Surrogate-model predictions

crystal  symmetry  system  method  association energy for C_Hf(+1) + F_i(0) → C_Hf–F_i(+1) [eV]
monoclinic HfO2  P21/c  C on Hf's site next to interstitial F  estimated HSE06  1.25